Machine-learning estimates, not calculations

Within estimated r2SCAN+rVV10, a film of P2$_{1}$ HfZrO$_{4}$ (001) [ferroelectric hafnia (100)] on P2$_{1}$/m HfSe$_{3}$ (001) is found to have a work of interfacial separation of 0.45 J/m2.
Within estimated r2SCAN+rVV10, Pbcn CaB2O4(001) on F-43m InAs(110) is found to have a work of interfacial separation of 0.42 J/m2.
P-6m2 TaN(10-10) on Im-3m Cr(111) was studied in estimated r2SCAN+rVV10, where its work of interfacial separation equals 3.31 J/m2.
Within estimated r2SCAN+rVV10, a film of P4/mmm MnGa (001) on P6$_{3}$/mmc Pt$_{2}$Si$_{3}$ (0001) is found to have a work of interfacial separation of 3.4 J/m2.
Within estimated r2SCAN+rVV10, a film of Fddd TiSi$_{2}$ (010) on Pm$\bar{3}$m TiRu (100) is found to have a work of interfacial separation of 4.52 J/m2.
a film of Fm$\bar{3}$m ThGe (100) on Im$\bar{3}$m Li (100) was studied in estimated r2SCAN+rVV10, where its work of interfacial separation equals 1.24 J/m2.
Within estimated r2SCAN+rVV10, Pm-3m YB6(110) on P4mm BaTiO3(100) (remark: this method failed a lab check: work of separation) is found to have a work of interfacial separation of 2.18 J/m2.
a film of Pnma Sr$_{2}$Sn (100) on Pmc2$_{1}$ AlInN$_{2}$ (010) [wurtzite (10-10)] was studied in estimated r2SCAN+rVV10, where its work of interfacial separation equals 1.77 J/m2.
Within estimated r2SCAN+rVV10, a film of Fm$\bar{3}$m Co$_{2}$MnGa (100) on Fm$\bar{3}$m Au (111) is found to have a work of interfacial separation of 3.28 J/m2.
Within estimated r2SCAN+rVV10, Im-3m Mo(110) on P6/mmm NbAu2(11-20) is found to have a work of interfacial separation of 4.98 J/m2.
a film of Pm$\bar{3}$m LaPd$_{3}$ (100) on Fm$\bar{3}$m LiBr (100) was studied in estimated r2SCAN+rVV10 (remark: this method failed a lab check: work of separation), where its work of interfacial separation equals 0.58 J/m2.
a film of Fm$\bar{3}$m Rh (100) on Fd$\bar{3}$m MgIn$_{2}$S$_{4}$ (100) was studied in estimated r2SCAN+rVV10 (remark: this method failed a lab check: work of separation), where its work of interfacial separation equals 2.44 J/m2.
I41md NbP(101) on P63/mmc Dy(0001) was studied in estimated r2SCAN+rVV10, where its work of interfacial separation equals 3.89 J/m2.
a film of P4/nmm BaHI (001) on Cmc2$_{1}$ Rb$_{2}$S$_{3}$ (010) was studied in estimated r2SCAN+rVV10, where its work of interfacial separation equals 0.26 J/m2.
the Pt (111)/W5Si3-type Mo$_{5}$Si$_{3}$ (101) interface was studied in estimated r2SCAN+rVV10 (remark: this method has passed no lab check, and failed one on pairs that react), where its work of separation (WoS) equals 4.71 J/m2.
Within estimated r2SCAN+rVV10, a film of Pnma SrY$_{2}$O$_{4}$ (001) on P4$_{2}$/mmc PtS (101) is found to have a work of interfacial separation of 1.18 J/m2.